Machine-learning estimates, not calculations

{"compound": "Pd2Ge(10-10)/HfTe2(0001)", "method": "ML-predicted r²SCAN+rVV10", "ideal work of separation [J/m²]": 1}
{"compound": "YB4(001)/Sr3SnO(100)", "method": "ML-predicted r²SCAN+rVV10", "ideal work of separation [J/m²]": 3.9}
{"compound": "SrZnO2(100)/GaAs(110)", "method": "ML-predicted r²SCAN+rVV10", "ideal work of separation [J/m²]": 0.6}
{"compound": "ZrRh3(110)/Co2FeAl(110)", "method": "ML-predicted r²SCAN+rVV10", "ideal work of separation [J/m²]": 4.5}
{"compound": "Pmmn Cu3Al(100) on P21/c HfO2(10-1)", "method": "ML-predicted r²SCAN+rVV10", "remark": "this method failed a lab check: work of separation", "ideal work of separation [J/m²]": 1.4}
{"compound": "PdSi(111)/CuTe(001)", "method": "ML-predicted r²SCAN+rVV10", "ideal work of separation [J/m²]": 0.8}
{"compound": "IrO2(110)/NbRu(101)", "method": "ML-predicted r²SCAN+rVV10", "ideal work of separation [J/m²]": 4.5}
{"compound": "Re(10-10)/La2O2S(0001)", "method": "ML-predicted r²SCAN+rVV10", "remark": "this method failed a lab check: work of separation", "ideal work of separation [J/m²]": 1.4}
{"compound": "Fm-3m CoSi2(111) on Pm-3m PdCu3(110)", "method": "ML-predicted r²SCAN+rVV10", "ideal work of separation [J/m²]": 3.4}
{"compound": "Ba(110)/Ta-terminated TaB2(0001) (aluminium diboride structure)", "method": "ML-predicted r²SCAN+rVV10", "remark": "this method has passed no lab check, and failed one on pairs that react", "ideal work of separation [J/m²]": 1.8}
{"compound": "WN(10-10)/CoSi2(110)", "method": "ML-predicted r²SCAN+rVV10", "ideal work of separation [J/m²]": 2}
{"compound": "tetragonal YSi2(001)/CaO(100)", "method": "ML-predicted r²SCAN+rVV10", "remark": "this method failed a lab check: work of separation", "ideal work of separation [J/m²]": 0.8}
{"compound": "P63/mmc NiAs(10-10) on R-3 ZnTiO3(10-14)", "method": "ML-predicted r²SCAN+rVV10", "remark": "this method failed a lab check: work of separation", "ideal work of separation [J/m²]": 0.5}
{"compound": "YPtSb(110)/WSe2(0001)", "method": "ML-predicted r²SCAN+rVV10", "ideal work of separation [J/m²]": 0.5}
{"compound": "tetragonal PbTiO3(100)/LaCrO3(100)", "method": "ML-predicted r²SCAN+rVV10", "ideal work of separation [J/m²]": 1.9}
{"compound": "AgMg(110)/Pd2Si(0001) (Fe2P structure)", "method": "ML-predicted r²SCAN+rVV10", "remark": "this method has passed no lab check, and failed one on pairs that react", "ideal work of separation [J/m²]": 2.4}
{"compound": "NiTe2(0001)/Pd3P2S8(0001)", "method": "ML-predicted r²SCAN+rVV10", "remark": "this method failed a lab check: work of separation", "ideal work of separation [J/m²]": 0.2}
{"compound": "Pm-3m YB6(110) on Pnma CaZrO3(001)", "method": "ML-predicted r²SCAN+rVV10", "remark": "this method failed a lab check: work of separation", "ideal work of separation [J/m²]": 2}
{"compound": "LaGa2(10-11)/Bi(0001)", "method": "ML-predicted r²SCAN+rVV10", "ideal work of separation [J/m²]": 0.9}
{"compound": "Cu2GeS3(010)/RbSmO2(0001)", "method": "ML-predicted r²SCAN+rVV10", "ideal work of separation [J/m²]": 0.5}
{"compound": "HfRu(110)/InF3(01-12)", "method": "ML-predicted r²SCAN+rVV10", "remark": "this method failed a lab check: work of separation", "ideal work of separation [J/m²]": 2.1}
{"compound": "NbSi2(10-10)/LaPb3(100)", "method": "ML-predicted r²SCAN+rVV10", "ideal work of separation [J/m²]": 2.1}
{"compound": "Ca(100)/ZrS(001)", "method": "ML-predicted r²SCAN+rVV10", "ideal work of separation [J/m²]": 0.9}
{"compound": "Nb3Al2C(100)/cubic La(100)", "method": "ML-predicted r²SCAN+rVV10", "ideal work of separation [J/m²]": 2.9}